Machine-learning estimates, not calculations

Task: estimate the surrogate HSE06 result for Li on Al's site next to a vacancy of Al in wurtzite AlN (space group P63mc).
Answer: binding energy (positive if they attract) (Li_Al(-1) + v_Al(0) → Li_Al–v_Al(-1)) 0.69 eV

Q: What does ML-HSE06 give for a complex of In on the Ga site and a Ga vacancy in zinc-blende GaP?
A: The neutral complex dissociation energy is 0.15 eV.

Q: What does surrogate HSE06 give for a Ni_i interstitial beside carbon in place of one oxygen atom in θ-Al2O3?
A: The association energy for C_O(+3) + Ni_i(+2) → C_O–Ni_i(+5) is -2.03 eV.

Task: estimate the ML-predicted HSE06 result for B on Si's site next to Y on Si's site in Si2N2O (space group Cmc21).
Answer: stabilization energy of the pair in B_Si(0) + Y_Si(0) → B_Si–Y_Si(0) 1.37 eV

Q: What does ML-estimated HSE06 give for the Na_C-P_Si pair in 3C-SiC (space group F-43m)?
A: The fixed-charge binding energy for Na_C(+1) + P_Si(+1) → Na_C–P_Si(+2) is 0.74 eV.

Task: estimate the surrogate HSE06 result for the Na_In-V_In pair in zinc-blende InP.
Answer: binding energy of the 0 complex 1.48 eV

Q: What does ML-HSE06 give for N at a site normally held by O paired with the O_i defect at nearest-neighbour distance in α-quartz SiO2?
A: The neutral-state association energy is 2.02 eV.

Task: estimate the ML-HSE06 result for one Cl atom in an interstitial position directly beside Mg substituting for Ge in α-quartz GeO2 (space group P3121).
Answer: energy lowering upon pairing, Mg_Ge(+1) + Cl_i(+1) → Mg_Ge–Cl_i(+2) 1.29 eV